Properties predicted by machine learning for possibly hypothetical materials.

Cd1 Cl4 Mn1 (R-3m) was studied in ML-r²SCAN+U+rVV10 and HSE06, where its optical permittivity ε_opt equals 3.23.
Within ML-DFT (r2SCAN), Hg2 Sr1 Te3 (P3m1) is found to have a high-frequency dielectric constant ε_∞ (r2SCAN) of 10.7.
Within ML-DFT (r2SCAN), Co4B2O9 (P-3c1) is found to have an optical permittivity ε_opt of 7.86.
Within ML-hybrid DFT (HSE06), Ag2 Al2 Br12 F4 Fe1 (P-1) is found to have an optical permittivity ε_opt of 5.60.
Within ML-r²SCAN and r²SCAN+rVV10, Fr3ZnBr5 (I4/mcm) is found to have an optical permittivity ε_opt of 2.96.
Within ML-DFT (r2SCAN), Ca3ZnGe5O14 (P321) is found to have a high-frequency dielectric constant ε_∞ (r2SCAN) of 3.35.
Within ML-DFT (r2SCAN), SrY2O4 (strontium yttrium oxide) (Fd-3m) is found to have a high-frequency dielectric constant ε_∞ (r2SCAN) of 3.50.
Within ML-r²SCAN0, As1 Ga7 O28 Si8 (P1) is found to have an optical permittivity ε_opt of 2.86.